Approximate values: calculated results with some random noise added.

The approximate r2SCAN with HSE06 band edges data give the E_F − E_v at the interface for YCu2 on an AlN(000-1) substrate (remark: this method failed its lab check) as about 3.6 eV.
For phosphorene/Mo0.75W0.25S2 bilayer, we find the approximate r2SCAN+rVV10 with HSE06 band edges barrier height for electrons going from the bottom layer to the top layer to be about 0.2 eV.
The approximate r2SCAN+rVV10 number for the W_sep of MoSe2(0001)/Ba5Ta4O15(0001) is about 0.09 J m-2.
Here the barrier height for electrons going from the first layer to the second layer for In0.3125Ga0.6875As0.625Sb0.375/InAs0.8125Sb0.1875 on InAs(001) is given by approximate HSE06 + SOC as about -0.34 eV.
The approximate r2SCAN+rVV10 with HSE06 band edges E_c − E_F at the interface for In(101) on top of MgO(110) is 2.9 eV.
The approximate HSE06 data give the ΔE_m for 3D migration for V_Zn-mediated Cd_Zn diffusion in wurtzite ZnO (charge state -2) as 1.0 eV.
The short answer is that the approximate PBE0 (-2/-1) level relative to the valence band maximum for a nitrogen dopant on an oxygen site adjacent to a lanthanum dopant on a zirconium site in zircon-type ZrSiO4 is about 2.94 eV.
For a chlorine dopant on an oxygen site adjacent to a beryllium dopant on a gallium site in monoclinic Ga2O3, the association energy for neutral defects (positive if bound) at the approximate HSE06 level of theory is 4.5 eV.
For V_O-mediated F_O diffusion in hexagonal La2O3 (charge state +3) (remark: The guest and the vacancy have formal charges of one sign, so they may repel, and be kept together only by the definition), the approximate r²SCAN highest transition state energy for dopant hopping is about 0.80 eV.
With the approximate r2SCAN+rVV10 with HSE06 band edges functional, the barrier height for electrons going from the bottom layer to the top layer for HfS2/Bi2Te2S bilayer works out to 0.4 eV.
Density functional theory with approximate HSE06 puts the association energy for neutral defects (positive if bound) for a molybdenum vacancy adjacent to a carbon dopant on a sulfur site in molybdenite (MoS2) (P63/mmc) (remark: C_S–v_Mo can rearrange into a lower defect) at about 2.7 eV.
For a system consisting of the GaP0.125Sb0.875/InP interface on a (001) InP substrate, the approximate HSE06 + SOC barrier height for electrons going from the first layer to the second layer is about -0.38 eV.
Here the association energy for Fermi level at the conduction band minimum (positive if bound) for a lanthanum dopant on a zirconium site adjacent to a chlorine dopant on an oxygen site in m-ZrO2 is given by approximate HSE06 as 0.36 eV.
In approximate HSE06, the association energy for neutral defects (positive if bound) associated with a nitrogen dopant on an oxygen site adjacent to a magnesium dopant on a gallium site in beta-Ga2O3 (C2/m) is 1.2 eV.
